{"formula": "YGa2–Si(001) interface, with Y segregation", "xc": "ML-DFT (r2SCAN)", "specific interface energy γi [J/m²]": 0.38}
{"formula": "V3Ge–6H-SiC(0001) interface", "xc": "ML-DFT (r2SCAN)", "specific interface energy γi [J/m²]": 1.93}